# Estimates from a network trained on simulations for materials that may not exist (not first-principles results)

Task: estimate the ML-r2SCAN result for monoclinic ordered NiGa1.5Al0.5 (C2/m, No. 12).
Answer: L* value 77.8

Task: estimate the ML-r2SCAN result for orthorhombic Ti2Ru2Ga (Immm, No. 71).
Answer: L* value 78.6

Q: What does ML-r2SCAN give for rhombohedral Au4Zn2Ga (R-3m, No. 166)?
A: The L* value is 90.8.

Task: estimate the ML-r2SCAN result for hexagonal Nd2Au3Ga (P6_3/mmc, No. 194).
Answer: L* value 80.1

Task: estimate the ML-r2SCAN result for orthorhombic Y2PtZn3 (Fmmm, No. 69).
Answer: L* value 82.3

Q: What does ML-r2SCAN give for orthorhombic Th5Al3Cu7Sn2Sb3 (Amm2, No. 38)?
A: The L* value is 78.1.

Task: estimate the ML-r2SCAN result for cubic Zr13AlZn3 (Im-3m, No. 229).
Answer: L* value 81.6

Q: What does ML-r2SCAN give for Na6La3Pd2 (P63/mmc)?
A: The L* value is 82.8.

Q: What does ML-r²SCAN+rVV10 give for monoclinic Li2GaSe6 (C2/m, No. 12)?
A: The L* value is 66.4.

Task: estimate the ML-r2SCAN result for Zr2Au (Cmcm).
Answer: L* value 81.0

Q: What does ML-r2SCAN give for orthorhombic Pr15Mn18Zn27Ge10 (Cmc2_1, No. 36)?
A: The L* value is 78.3.

Q: What does ML-r2SCAN give for Li2Mg4Ni15 (Amm2)?
A: The L* value is 83.1.

Q: What does ML-r2SCAN give for trigonal Mg3PbN (P321, No. 150)?
A: The L* value is 68.3.

Task: estimate the ML-r2SCAN result for monoclinic Hf2InFe6 (C2/m, No. 12).
Answer: L* value 79.3

Task: estimate the ML-r2SCAN result for PtHf3C2 (P63/mmc).
Answer: L* value 76.0

Q: What does ML-r2SCAN give for orthorhombic Ag4MgGa3 (Pmm2, No. 25)?
A: The L* value is 90.7.